# Learned estimates of DFT results (not first-principles results)

ML-r²SCAN with HSE06 band edges run on interface between ZrRu and InP(110) (remark: this method failed a lab check) finished: φBn = 0.26 eV
ML-r²SCAN with HSE06 band edges run on interface between Zr₃Ga₂ and AlN(0001) (remark: this method failed a lab check) finished: φBn = 2.29 eV